Machine-learning estimates, not calculations

| compound | functional | remark | interfacial work of separation [J/m2] |
|---|---|---|---|
| Pt2Ge(10-11)/YN(100) junction | ML-r²SCAN+rVV10 | this method failed a lab check: work of separation | 2.04 |
| Cd(0001)/ZnV2O6(001) junction | ML-r²SCAN+rVV10 | this method failed a lab check: work of separation | 0.39 |
| P-6m2 ZrTe(10-10) on R-3m CdCN2(11-20) | ML-r²SCAN+rVV10 | this method failed a lab check: work of separation | 0.39 |
| Cmcm YGe(111) on Pm-3m LaSn3(110) | ML-r²SCAN+rVV10 | - | 1.49 |
| Pd(100)/Cu2CdSiTe4(001) junction | ML-r²SCAN+rVV10 | this method failed a lab check: work of separation | 2.23 |
| P63/mmc Ti3Al(20-21) on P63/mmc PdTe(10-10) | ML-r²SCAN+rVV10 | - | 2.82 |
| SiO2(001) (I-42d)/cubic ZnS(100) junction | ML-r²SCAN+rVV10 | - | 1.97 |
| I4/mmm In(001) on F-43m YNiSb(110) | ML-r²SCAN+rVV10 | this method failed a lab check: work of separation | 1.54 |
| Cmc21 SrBi2Ta2O9(100) on I4/mmm SrO2(001) | ML-r²SCAN+rVV10 | - | 0.64 |
| ZrB12(111)/ZnTe(111)B junction | ML-r²SCAN+rVV10 | this method failed a lab check: work of separation | 0.89 |
| Fm-3m Co2MnGa(110) on Fd-3m LaRh2(110) | ML-r²SCAN+rVV10 | - | 3.62 |
| Pb(100)/ThNi2(0001) junction | ML-r²SCAN+rVV10 | - | 2.44 |
| AgGaS2(110)/CuInO2(01-12) junction | ML-r²SCAN+rVV10 | - | 0.71 |
| LaCuOS(102)/AlGaAs2(100) [zincblende (110)] junction | ML-r²SCAN+rVV10 | - | 1.11 |
| Tl(0001) on a corundum-type Al2O3(0001) substrate | ML-r²SCAN+rVV10 | this method failed a lab check: a work of adhesion's change between two substrates | 0.64 |
| WB(001)/SiC(100) (F-43m) junction | ML-r²SCAN+rVV10 | this method failed a lab check: work of separation | 5.54 |